At the ML model of a learned potential level, amorphous Ga57Ta43 oxynitride with 9% N shows a ρ of 5.7 g cm⁻³.

According to an ML model of a learned potential, a-Ge21Se28S51 (at.%) has a ρ of 2.9 g cm⁻³.

According to an ML model of a learned potential, a-SiO2–Sc2O3–SrO–TiO2 (64.2 mol% SiO2, 21.2 mol% Sc2O3, 9.7 mol% SrO, 4.8 mol% TiO2) has a ρ of 2.9 g cm⁻³.

According to an ML model of a learned potential, a-TiO2–SiO2–Sc2O3 (56 mol% TiO2, 34.1 mol% SiO2, 9.9 mol% Sc2O3) has a ρ of 3.5 g cm⁻³.

According to an ML model of a learned potential, amorphous Sc35Y31Si22Al12 oxide has a ρ of 3.9 g cm⁻³.

At the ML model of a learned potential level, amorphous Si90Mg10 oxynitride with 20% N shows a ρ of 2.5 g cm⁻³.

At the ML model of a learned potential level, a-Si0.62Y0.31Al0.07O1.5N0.2 shows a ρ of 3.4 g cm⁻³.

According to an ML model of a learned potential, a-Si18As49Se33 (at.%) has a ρ of 3.8 g cm⁻³.

At the ML model of a learned potential level, a-Si0.56Mg0.33Sc0.11O1.3N0.21 shows a ρ of 2.8 g cm⁻³.

At the ML model of a learned potential level, amorphous Y41Si34Mg25 oxynitride with 23% N shows a ρ of 4.0 g cm⁻³.

According to an ML model of a learned potential, amorphous Si93La7 oxynitride with 22% N has a ρ of 2.8 g cm⁻³.

According to an ML model of a learned potential, amorphous As18Ga22S60 has a ρ of 3.1 g cm⁻³.